Machine-learning estimates, not calculations

4H-SiC (P63mc), V_Si defect immediately neighbouring interstitial Cu / surrogate HSE06 / binding energy for E_F pinned at the conduction band's bottom 3.62 eV
monoclinic HfO2 (P21/c), extra, interstitial O atom beside a Mg_Hf substitution / ML-predicted HSE06 / energy released by the reaction Mg_Hf(0) + O_i(+1) → Mg_Hf–O_i(+1) 1.33 eV